- tetragonal BaMnC (P4/nmm), (0 0 1)-oriented surface: an ML model of the study of adsorption in HSE06+D4 (starting from r²SCAN's structures) ΔE_ads of N (HSE06-D4) -0.83 eV
- cubic BiNS (P2_13): ML-r2SCAN r2SCAN electronic dielectric constant 9.8